Learned estimates of DFT results (not simulated directly)

Task: estimate the ML model of the study of adsorption in HSE06+D4 (starting from r2SCAN's structures) result for a monoclinic RaIn2SnN4(010) slab in Pc.
Answer: adsorption energy of CO by HSE06+D4 -1.4 eV

Task: estimate the ML-r2SCAN+rVV10 with HSE06 band edges result for D03 LaMg3(100) on orthorhombic AlGaN2(100) [wurtzite (11-20)] (remark: this method failed a lab check).
Answer: electron barrier 1.9 eV

Task: estimate the ML-DFT (r2SCAN) result for (Cs,Sr)Ox-inserted amorphous SiO2/HfO2 (inserted cations: 75% Cs, 25% Sr) (remark: a learned potential made the glass; this method failed a lab check; the HfO2 is largely crystalline).
Answer: threshold shift -2.06 V

Q: What does an ML model of a dielectric-dependent hybrid+SOC give for the BaZrO3/BiLuO3 heterojunction (substrate: SrZr0.75Sn0.25O3(001)) (remark: this method failed a lab check)?
A: The hole barrier from the first layer into the second is -1.3 eV.